Estimated by a model fitted to DFT

compound, symmetry, system, functional, remark, result
cubic Y2O3, -, Cu interstitial beside an O vacancy, ML-estimated HSE06, shallow levels aren't counted, +3/+2 charge-state transition energy above the VBM 2.74 eV
4H-SiC, P63mc, Cl on C's site next to interstitial Na, ML-estimated HSE06, shallow levels aren't counted, +3/+2 level relative to the VBM 1.45 eV
m-HfO2, -, complex of Si on the Hf site and a Na atom at an interstitial site, ML-estimated HSE06, shallow levels aren't counted, transition level above valence band (+1/0) 4.51 eV
MgO, Fm-3m, Cd on Mg's site next to a vacancy of Mg, estimated HSE06, shallow levels aren't counted, thermodynamic +1/0 level above the valence band 0.41 eV
α-Al2O3, -, single Ge atom replacing Al next to Cu occupying one Al site, ML-predicted HSE06, shallow levels aren't counted, +2/+1 thermodynamic level (from VBM) 0.21 eV
zinc-blende GaAs, F-43m, W on Ga's site next to W on Ga's site, surrogate HSE06, shallow levels aren't counted, E(+2/+1) − E_VBM 0.68 eV
cubic ZnTe, -, complex of one Fe atom in place of a host Zn atom and P substituting for Zn at nearest-neighbour separation, ML-estimated HSE06, shallow levels aren't counted, +1/-1 ionization level above the VBM 1.2 eV
A-La2O3, -, C at an O site next to Lu replacing a La atom, ML-HSE06, shallow levels aren't counted, -1/-2 ionization level above the VBM 3.65 eV